# Machine-learning estimates (not first-principles results)

| Formula | Symmetry | Functional | Electron effective mass along the c axis [m_0] |
|---|---|---|---|
| Cl9Cs3In2 | P321, #150 | ML-r²SCAN+rVV10 | 0.60 |
| GaNiO4Sc | Imma, #74 | ML-r²SCAN+U | 0.40 |
| Fe2NbO6Tm | R-3, #148 | ML-DFT-r2SCAN | 1.57 |
| Br4ClCs5 | Immm, #71 | ML-r²SCAN+rVV10 | 0.39 |
| C14H14BrNO2 | Cc, #9 | ML-r²SCAN+rVV10 | 5.4 |
| Te13H12Se2 | P21212 | ML-r²SCAN+rVV10 | 0.88 |
| Br4Na2Sr | Cmmm, #65 | ML-r²SCAN+U+rVV10 | 0.35 |
| AuF4Rb | I4/mcm, #140 | ML-DFT-r2SCAN | 5.7 |